BaF$_{2}$(111) [Fm$\bar{3}$m]/BAs(111)A [F$\bar{4}$3m], fit 3; ML-r2SCAN+rVV10 (remark: this method failed a lab check); W$_{sep}$ 0.58 J/m^2
Fm-3m K2PdCl6(111) on P-62m Pt2Ge(10-10); ML-r2SCAN+rVV10 (remark: this method failed a lab check); W$_{sep}$ 0.96 J/m^2
BaSiF$_{6}$(10$\bar{1}$0) [R$\bar{3}$m]/CaF$_{2}$(110) [Fm$\bar{3}$m]; ML-r2SCAN+rVV10 (remark: this method failed a lab check); W$_{sep}$ 0.57 J/m^2
SrO(100) [Fm$\bar{3}$m]/Ta(110) [Im$\bar{3}$m]; ML-r2SCAN+rVV10 (remark: this method failed a lab check); W$_{sep}$ 1.52 J/m^2
ScF$_{3}$(100) [Pm$\bar{3}$m]/CsGeI$_{3}$(11$\bar{2}$0) [R3m]; ML-r2SCAN+rVV10 (remark: this method failed a lab check); W$_{sep}$ 0.29 J/m^2
Si$_{3}$N$_{4}$(0001) [P6$_{3}$/m]/MoTe$_{2}$(0001) [P6$_{3}$/mmc]; ML-r2SCAN+rVV10 (remark: this method failed a lab check); W$_{sep}$ 0.57 J/m^2
tetragonal Cu2ZnGeS4(001)/orthorhombic Ba2ZnSb2(010) stack; ML-r2SCAN+rVV10 (remark: this method failed a lab check); W$_{sep}$ 0.90 J/m^2
Fm-3m LaH2(111) on Fm-3m CaSe(100); ML-r2SCAN+rVV10 (remark: this method failed a lab check); W$_{sep}$ 0.63 J/m^2
Hg$_{3}$S$_{2}$Cl$_{2}$(100) [I2$_{1}$3]/Sc$_{2}$S$_{3}$(001) [Fddd]; ML-r2SCAN+rVV10 (remark: this method failed a lab check); W$_{sep}$ 0.86 J/m^2
Co$_{2}$MnSi(111) [Fm$\bar{3}$m]/GaSe(0001) [P$\bar{6}$m2]; ML-r2SCAN+rVV10 (remark: this method failed a lab check); W$_{sep}$ 1.07 J/m^2
BaTiO$_{3}$(010) [Amm2]/LiBr(100) [Fm$\bar{3}$m]; ML-r2SCAN+rVV10 (remark: this method failed a lab check); W$_{sep}$ 0.77 J/m^2
monoclinic Y2MoO6(110) covered by cubic Cs2PtCl6(110); ML-r2SCAN+rVV10 (remark: this method failed a lab check); W$_{sep}$ 0.35 J/m^2
Zr$_{5}$Te$_{4}$(110) [I4/m]/BaNbO$_{3}$(100) [Pm$\bar{3}$m]; ML-r2SCAN+rVV10 (remark: this method failed a lab check); W$_{sep}$ 1.17 J/m^2
HoTe(100) [Fm$\bar{3}$m]/Nb$_{2}$B$_{3}$(010) [Cmcm]; ML-r2SCAN+rVV10 (remark: this method failed a lab check); W$_{sep}$ 2.20 J/m^2
HfSi(210) [Pnma]/W(110) [Im$\bar{3}$m]; ML-r2SCAN+rVV10 (remark: this method failed a lab check); W$_{sep}$ 4.32 J/m^2
I-42d CdSnP2(101) on P63mc ZnO(0001)B, fit 2; ML-r2SCAN+rVV10 (remark: this method failed a lab check); W$_{sep}$ 1.47 J/m^2
CdSe(110) [F$\bar{4}$3m]/Bi$_{2}$MgO$_{6}$(101) [P4$_{2}$/mnm]; ML-r2SCAN+rVV10 (remark: this method failed a lab check); W$_{sep}$ 1.21 J/m^2
SrCl$_{2}$(110) [Fm$\bar{3}$m]/As(0001) [R$\bar{3}$m]; ML-r2SCAN+rVV10 (remark: this method failed a lab check); W$_{sep}$ 0.28 J/m^2
VH$_{2}$(110) [Fm$\bar{3}$m]/SrH$_{2}$(001) [Pnma]; ML-r2SCAN+rVV10 (remark: this method failed a lab check); W$_{sep}$ 1.42 J/m^2
Fddd BaAu2P4(001) on I4/mmm Bi2O2Se(112); ML-r2SCAN+rVV10 (remark: this method failed a lab check); W$_{sep}$ 0.91 J/m^2
Pmn21 Cu2ZnSiS4(010) on Fm-3m Pd(111); ML-r2SCAN+rVV10 (remark: this method failed a lab check); W$_{sep}$ 1.71 J/m^2
Zn$_{3}$Mo$_{2}$O$_{9}$(001) [P2$_{1}$/m]/InGaAs$_{2}$(100) [P$\bar{4}$m2] [zincblende (110)]; ML-r2SCAN+rVV10 (remark: this method failed a lab check); W$_{sep}$ 0.64 J/m^2
Pd$_{3}$Te$_{2}$(010) [Cmcm]/InSe(0001) [P6$_{3}$/mmc]; ML-r2SCAN+rVV10 (remark: this method failed a lab check); W$_{sep}$ 0.53 J/m^2
SnS(100) [Pnma]/CuInS$_{2}$(101) [I$\bar{4}$2d]; ML-r2SCAN+rVV10 (remark: this method failed a lab check); W$_{sep}$ 0.38 J/m^2